Estimated by a model fitted to DFT

When Bi(011̄2) deposited on NbB(111) is calculated with ML-estimated r²SCAN+rVV10, the work of separation is 1.93 J/m².

We ran ML-estimated r²SCAN+rVV10 on PaAs(100) deposited on HoTl(100) and found that its work of separation is 2.28 J/m².